These calculated values have been blurred a little, so none is exact

According to approximate hybrid DFT (HSE06), Al vacancy in zinc-blende AlAs in F-43m (remark: v_Al can rearrange into a lower defect) has a transition level below conduction band (0/-1) of 0.98 eV.
At the approximate hybrid DFT (HSE06) level, the In–Al complex (InHf–AlHf) in m-HfO$_2$ (remark: the host may rearrange around Al_Hf–In_Hf(0)) shows a transition level below conduction band (0/-2) of 4.07 eV.
According to approximate hybrid DFT (HSE06), the vacancy–Ge complex (VN–GeAl) in wurtzite AlN in P6$_3$mc, #186 (remark: a lower state of Ge_Al–v_N(-3) may be missing) has a transition level below conduction band (-2/-3) of 0.42 eV.
At the approximate hybrid DFT (HSE06) level, the Zn–Fe complex (ZnGa–FeGa) in β-Ga$_2$O$_3$ shows a transition level below conduction band (+1/0) of 3.18 eV.
According to approximate hybrid DFT (HSE06), the vacancy–Mg complex (VSc–MgSc) in cubic Sc$_2$O$_3$ in Ia$\bar{3}$, #206 (remark: Mg_Sc–v_Sc(+2) can rearrange into a lower defect; the host may rearrange around Mg_Sc–v_Sc(+2); Mg_Sc–v_Sc(+1) can rearrange into a lower defect; the host may rearrange around Mg_Sc–v_Sc(+1)) has a transition level below conduction band (+2/+1) of 5.15 eV.
According to approximate hybrid DFT (HSE06), the Si–N complex (SiHf–NO) in ZrHfO$_4$ in Pc, #7 (atomically ordered alloy) has a transition level below conduction band (+3/+2) of 3.4 eV.
According to approximate hybrid DFT (HSE06), the H–Cl complex (H$_\text{i}$–Cl$_\text{C}$) in 4H-SiC in P6$_3$mc, #186 has a transition level below conduction band (0/-1) of 0.05 eV.
At the approximate hybrid DFT (HSE06) level, the O–H complex (O$_\text{i}$–H$_\text{i}$) in β-Si$_3$N$_4$ (remark: the host may rearrange around H_i–O_i(-1)) shows a transition level below conduction band (-1/-3) of 0.74 eV.